Estimates, from a fitted model

For each compound: ML-estimated band gap E_g [eV]; ML-estimated highest Raman-active frequency [cm⁻¹]; ML-estimated static dielectric constant; ML-estimated volume per atom [Å³ per atom]; ML-estimated modulus of compression [GPa]
CaIn2SnS6 = 1.76 348 15.8 23 50
K₂Cu₃Ge₄O₁₂ = 2.76 903 7.5 13.8 56
CdAg₂(ZrS₃)₂ = 1.62 356 25.3 22 69
CeSeF = 2.07 286 14.8 20 90
H₂S₀.₇Se₀.₃O₄ = 6.07 3016 5.5 11.0 21
Ca₁₁MoSe₂S₁₂ = 2.33 367 12.1 24 53
KGe3 = 0.88 280 16.3 26 31
Sr6Mn5P6O26 = 5.08 1124 9.6 12.9 90
Zn1.685In1.989Ga0.221S5 = 2.83 397 12.0 22 57
Ag₁.₈₄Li₀.₁₆Se = 0.62 267 19.4 21 56
K₃LaSb₂ = 1.01 162 14.3 38 21
Sn₀.₉₅Ti₀.₀₅O = 1.47 573 20.1 18.3 35
Nb₂Tl₃InSe₁₂ [P2₁/c, #14] = 1.16 304 18.1 28 24
Na0.8Li0.2SrP [P-62m] = 1.74 307 15.5 25 42
Gd2SO6 = 6.58 1113 12.6 12.4 120
LiYSe₂ = 2.86 257 15.9 23 42
Hg₂H₁₃N₄Cl₅ = 3.95 2630 7.7 12.9 20
KGdCdS₃ = 3.35 305 12.2 26 36
Cs2AgSb(IBr2)2 = 2.19 180 13.5 38 20
BiBTe₂ = 0.49 550 31.6 27 36
LaMn0.9Co0.1O3 = 1.23 632 18.8 12.0 140
Mo0.09W0.91S2 = 2.09 459 11.3 17.7 57
Bi₀.₉₂Y₀.₀₈I₃ = 1.81 162 9.2 43 12
Sr₄.₇Ba₀.₃V₃O₁₂F = 4.24 938 10.3 15.4 73